Machine-learning estimates, not calculations

compound & theory & remark & work of separation W$_{sep}$ [J/m^2] \\
\hline
rutile IrO$_{2}$(100)/trigonal Si$_{3}$N$_{4}$(10$\bar{1}$0) interface & surrogate r2SCAN+rVV10 & this method failed a lab check: work of separation & 4.26 \\
Pm-3n Nb3Sn(100) on P42/nmc HfO2(001) & surrogate r2SCAN+rVV10 & this method failed a lab check: work of separation & 2.07 \\
orthorhombic SrGa$_{2}$Te$_{4}$(010)/trigonal SnSe$_{2}$(0001) interface & surrogate r2SCAN+rVV10 & - & 0.34 \\
fcc Au(111)/hexagonal Hf$_{5}$Al$_{3}$N(0001) interface & surrogate r2SCAN+rVV10 & - & 3.68 \\
Pb(111) on Sr-ended SrMoO3(001) (cubic perovskite structure) & surrogate r2SCAN+rVV10 & this method has passed no lab check, and failed one on pairs that react & 0.73 \\
cubic TiC(100)/trigonal MgBe$_{2}$N$_{2}$(0001) interface & surrogate r2SCAN+rVV10 & this method failed a lab check: work of separation & 0.78 \\
cubic HfN(100)/SiC(110) (F$\bar{4}$3m) interface & surrogate r2SCAN+rVV10 & this method failed a lab check: work of separation & 2.79 \\
film of Pt(110) on LiCoO2(10-14) & surrogate r2SCAN+rVV10 & this method failed a lab check: work of separation & 1.98 \\
hexagonal PtSn(10$\bar{1}$0)/trigonal BaMg$_{2}$Sb$_{2}$(0001) interface & surrogate r2SCAN+rVV10 & this method failed a lab check: work of separation & 1.36 \\
trigonal IrGe$_{4}$(0001)/trigonal Ti$_{2}$O(01$\bar{1}$1) interface & surrogate r2SCAN+rVV10 & - & 3.21 \\
P63/mmc Os(0001) on I4/mmm In(001) & surrogate r2SCAN+rVV10 & - & 2.89 \\
Fm-3m Cu(110) on P6/mmm ZrB2(11-20) & surrogate r2SCAN+rVV10 & - & 3.8 \\